* monoclinic PSbSnZn (Cc, #9), Sb and Sn on each other's sites, charge: 0: ML-r2SCAN energy to exchange two nearby atoms 1.03 eV